WIr/Ga2AsSb (110); ML-DFT-r2SCAN; interface energy 1.05 J/m²
Sr3TaFe2O9 [Pmma]; ML-DFT-HSE06; predicted band gap 0.00 eV
R-3m MgAl2Se4(0001) on P2/c InTaO4(010); ML-r2SCAN+rVV10 with HSE06 band edges; valence offset (film less substrate) 2.22 eV
amorphous germanium-silicon-antimony (19 at.% Ge, 50 at.% Si and 31 at.% Sb); ML-r2SCAN+rVV10 (remark: a learned potential made the glass); Young's modulus 66 GPa
SiC [P63mc], P-on-Si substitution; ML-r2SCAN with HSE06 band edges (remark: further charges may be stable); transition level above valence band (+1/0) 2.94 eV
YbPd (110) on a Cu2HgGeS4 (110) substrate; ML-r2SCAN+rVV10 (remark: this method failed a lab check); work of separation 2.12 J/m²
Na14Cd5Ge6Se18S [P-1]; ML-DFT-r2SCAN; shear modulus 13.9 GPa
crystalline Ti3ZrC4 on a HfO2 substrate; ML-DFT-r2SCAN (remark: a learned potential made the glass); unrelaxed work of separation 1.83 J/m²
Ba2TiO4 [P21/c], La-on-Ba substitution; ML-DFT-HSE06 (remark: further charges may be stable); transition level above valence band (+1/0) 4.81 eV
Mo3Te4 [P-1], (001) surface; ML-DFT-r2SCAN; adsorption energy of H by r2SCAN 0.10 eV
CdAlSn5 [Cmc21]; ML-r2SCAN+rVV10; shear modulus 13.0 GPa
MoSe2Br2 [Cmcm]; ML-DFT-HSE06; electronic permittivity 6.53
Mn4(AsO4)3 [P-1]; ML-r2SCAN+U; hole mass 8.9 m_e
Sr2Co3Ge6Pt4Rh3 [P1]; ML-DFT-r2SCAN; predicted band gap 0.00 eV
RbNa5Be8O11 [P-1], Be vacancy; ML-r2SCAN with HSE06 band edges (remark: further charges may be stable); transition level above valence band (+1/0) 0.83 eV
face-centered cubic Pd, dilute Ir solute; ML-DFT-r2SCAN; heat of solution from its element 0.46 eV
Ga2RuOS2 [P21/c], (11-1) surface; ML-r2SCAN+U; ionization energy 5.29 eV
Cu (100) on a LuPO4 (100) substrate; ML-r2SCAN+rVV10 (remark: this method failed a lab check); work of separation 0.80 J/m²
Be3Al2C3 [R-3m]; ML-r2SCAN+rVV10; predicted band gap 1.30 eV
Ba0.5Pb0.5Hf0.5Ti0.5O3/NaNbO3 heterostructure, (001) orientation, at the in-plane lattice constant of Ca0.5Pb0.5HfO3; an ML model of a dielectric-dependent hybrid + spin-orbit coupling (remark: this method failed a lab check); electron barrier from the first layer into the second -0.95 eV
ZrOs/Ga2AsP (110); ML-r2SCAN with HSE06 band edges (remark: this method failed a lab check); electron barrier 0.86 eV
Ca2LaAsO6 [P21], (001) surface; ML-DFT-r2SCAN; ionization energy 4.77 eV
TlVO3 [C2/c], antisite O on the Tl sublattice, Δμ at the growth limit of lowest defect ΔHf; ML-r2SCAN with HSE06 band edges (remark: further charges may be stable); formation energy with Fermi level in mid gap 1.68 eV
Cu3VSe4 [P-43m], Te-on-Se substitution; ML-DFT-HSE06 (remark: further charges may be stable); transition level above valence band (+1/0) 0.01 eV
Ba2Bi3 [Immm], Bi migration by the vacancy mechanism, path: the easiest; ML-r2SCAN+rVV10 on a learned potential's paths; migration barrier 0.39 eV
Ba8O15 [P1]; ML-DFT-r2SCAN; electronic permittivity by r2SCAN 3.44
V3O6(PO4) [I41/acd]; ML-r2SCAN+rVV10; hole mass 3.7 m_e
Na9Mg4 [P63/mmc]; ML-DFT-HSE06; predicted band gap 0.00 eV
Sr2CaCo9 [Cmcm]; ML-DFT-r2SCAN; predicted band gap 0.00 eV
β-Al1.5Ga0.5O3/β-In0.25Ga1.75O3 on β-Al1.25In0.5Ga0.25O3(001); an ML model of a dielectric-dependent hybrid + spin-orbit coupling (remark: this method failed a lab check); electron barrier from the first layer into the second -1.40 eV
TlAmTe2 [R-3m]; ML-PBEsol + spin-orbit coupling; phonon-limited resistivity at 300 K 87 μΩ cm
CaPd4Ga6 [P-6m2], neutral Ca vacancy, Ca-rich limit; ML-DFT-r2SCAN; formation energy 3.00 eV